Learned estimates of DFT results for real and hypothetical materials

With ML-r2SCAN+U+rVV10, we obtain for Mn7Sb10S18Br8 (P-1) an electron effective mass m* of 0.99 m₀.

With ML-DFT (r2SCAN), we obtain for ordered Ga0.5Sc0.5N (P3m1) a ΔH_f of -1.30 eV per atom.

Calculations on non-crystalline 39.7B2O3–58.2SiO2–2.1K2O (mol%) with ML-r2SCAN+rVV10 (remark: a learned potential made the glass) yield a mass density (ρ) of 2.05 g/cm3.

Calculations on Y5Ga2As (I4/mcm) with ML-r2SCAN+rVV10 yield a bulk modulus B_0 of 66 GPa.